Surrogate-model predictions for known or invented materials (not calculations)

We ran ML-r2SCAN on Ti₅Ge₃/In₂AsP (110) and found that its interfacial energy is 0.33 J/m^2.